Machine-learning estimates, not calculations

Compound & Space group & Case & Functional & Migration barrier [eV] \\
\hline
Al2O3 & C2/m & W migration by the interstitial mechanism, θ-phase, charge 0 & surrogate r2SCAN & 0.99 \\